formula & theory & remark & estimated Tauc gap [eV] \\
\hline
a-Si15Se38Te47 & ML-r2SCAN with HSE06's shift & a learned potential made the glass; this method failed a lab check & 0.89 \\
a-Sb4Te96 & ML-r2SCAN with HSE06's shift & a learned potential made the glass; this method failed a lab check & 0.45 \\
a-B0.75Ti0.25O0.989N0.424 & ML-r2SCAN with HSE06's shift & a learned potential made the glass; this method failed a lab check & 3.65 \\
a-Al0.79Hf0.21O0.689N0.611 & ML-r2SCAN with HSE06's shift & a learned potential made the glass; this method failed a lab check & 4.08 \\
amorphous 55.8SnO2–16.4In2O3–23GeO2–4.8Al2O3 (mol%) & ML-r2SCAN with HSE06's shift & a learned potential made the glass; this method failed a lab check & 2.51 \\
amorphous Ge18Sb11Si5Se66 & ML-r2SCAN with HSE06's shift & a learned potential made the glass; this method failed a lab check & 1.73 \\
amorphous Hf71W22Te7 oxide & ML-r2SCAN with HSE06's shift & a learned potential made the glass; this method failed a lab check & 4.09 \\
a-Si0.86Mg0.14O1.175N0.457 & ML-r2SCAN with HSE06's shift & a learned potential made the glass; this method failed a lab check & 5.57 \\
a-Si38Ge9Te53 & ML-r2SCAN with HSE06's shift & a learned potential made the glass; this method failed a lab check & 1.04 \\
amorphous 25.8Al2O3–37.7ZrO2–23.9SiO2–12.6GeO2 (mol%) & ML-r2SCAN with HSE06's shift & a learned potential made the glass; this method failed a lab check & 5.53 \\
amorphous 28.2Ta2O5–42.3SiO2–29.5HfO2 (mol%) & ML-r2SCAN with HSE06's shift & a learned potential made the glass; this method failed a lab check & 5.04 \\
a-LaO1.036N0.309 & ML-r2SCAN with HSE06's shift & a learned potential made the glass; this method failed a lab check & 2.93 \\
amorphous P66B27Si7 oxynitride with 19% N & ML-r2SCAN with HSE06's shift & a learned potential made the glass; this method failed a lab check & 6.06 \\
amorphous Hf53Zr26Al16Si5 oxynitride with 20% N & ML-r2SCAN with HSE06's shift & a learned potential made the glass; this method failed a lab check & 3.93 \\
a-Si0.82Al0.18O0.746N0.776 & ML-r2SCAN with HSE06's shift & a learned potential made the glass; this method failed a lab check & 5.18 \\
amorphous 58.9Al2O3–12.5Sc2O3–21.4HfO2–7.1Lu2O3 (mol%) & ML-r2SCAN with HSE06's shift & a learned potential made the glass; this method failed a lab check & 5.88 \\
a-Ta21Sn11Se68 & ML-r2SCAN with HSE06's shift & a learned potential made the glass; this method failed a lab check & 1.57 \\
amorphous Sc87Ti10Cr3 oxide & ML-r2SCAN with HSE06's shift & a learned potential made the glass; this method failed a lab check & 4.47 \\
amorphous 76.5TiO2–20.4La2O3–3.1Nb2O5 (mol%) & ML-r2SCAN with HSE06's shift & a learned potential made the glass; this method failed a lab check & 4.31 \\
amorphous 67.1TeO2–19.8Bi2O3–13.2GeO2 (mol%) & ML-r2SCAN with HSE06's shift & a learned potential made the glass; this method failed a lab check & 3.63 \\
a-Ge30Sb53Te17 & ML-r2SCAN with HSE06's shift & a learned potential made the glass; this method failed a lab check & 0.27 \\
amorphous Sr95Th5 oxide & ML-r2SCAN with HSE06's shift & a learned potential made the glass; this method failed a lab check & 3.73 \\
amorphous Zr45Sr41Al9Nb5 oxynitride with 38% N & ML-r2SCAN with HSE06's shift & a learned potential made the glass; this method failed a lab check & 3.36 \\
a-Si0.72B0.28O1.471N0.26 & ML-r2SCAN with HSE06's shift & a learned potential made the glass; this method failed a lab check & 6.04 \\
amorphous 37K2O–63ZrO2 (mol%) & ML-r2SCAN with HSE06's shift & a learned potential made the glass; this method failed a lab check & 4.90 \\
a-Sb37Si8Te55 & ML-r2SCAN with HSE06's shift & a learned potential made the glass; this method failed a lab check & 0.75 \\
amorphous Sn39Cr31Zn30 oxide & ML-r2SCAN with HSE06's shift & a learned potential made the glass; this method failed a lab check & 3.27 \\
a-Lu35Te19Sb46 & ML-r2SCAN with HSE06's shift & a learned potential made the glass; this method failed a lab check & 1.35 \\
amorphous 93Na2O–7Sc2O3 (mol%) & ML-r2SCAN with HSE06's shift & a learned potential made the glass; this method failed a lab check & 3.00 \\
amorphous 98CaO–2La2O3 (mol%) & ML-r2SCAN with HSE06's shift & a learned potential made the glass; this method failed a lab check & 4.29 \\
amorphous Si43Mg33La24 oxide & ML-r2SCAN with HSE06's shift & a learned potential made the glass; this method failed a lab check & 6.40 \\
amorphous Mo74Bi26 oxide & ML-r2SCAN with HSE06's shift & a learned potential made the glass; this method failed a lab check & 3.85 \\